SnTi in Pnma, no. 62, neutral Sn vacancy (VSn), Sn-rich by ML-r2SCAN => ΔE_f without atomic relaxation 2.5 eV